Estimates, from a fitted model

compound | ML-estimated band-gap energy [eV]
AlAsPb4O8: 3.15
Cd$_{3}$YAs$_{3}$: 0.57
BiNaOS: 1.46
Rb$_{2}$AgIBr$_{2}$: 3.35
RbBiP$_{2}$S$_{6}$: 2.32
Na$_{3}$Mg(BO$_{2}$)$_{5}$: 4.51
CsNbS$_{4}$: 1.95
Er$_{3}$Mg$_{3}$As$_{5}$: 1.04
Be$_{2}$As$_{0.9}$Bi$_{1.1}$Se$_{5}$: 1.20
Mg$_{2}$Mn$_{3}$Cr$_{2}$As$_{2}$O$_{16}$: 2.20
CsO12S2Ta3: 3.94
KSm$_{0.92}$Y$_{0.08}$S$_{2}$: 3.59
Si$_{0.04}$C$_{0.96}$: 4.54
Cs$_{2}$O$_{5}$: 2.07
CaN0.15B5.85: 1.30
Sr2.3Zn0.7Cu2O5: 1.55
RbLa$_{0.15}$Pr$_{0.85}$Te$_{4}$: 0.91
PrIn3S5.92Se0.08: 1.15
SnInS: 0.75
Hg$_{0.2}$Sr$_{0.8}$Te: 1.97
MnFeI$_{4}$: 4.22
SnSe$_{0.67}$S$_{0.225}$O$_{0.075}$I$_{0.03}$: 0.97
CdLaBrO$_{2}$: 3.78
Cs$_{2}$MgCl$_{3.73}$I$_{0.27}$: 6.67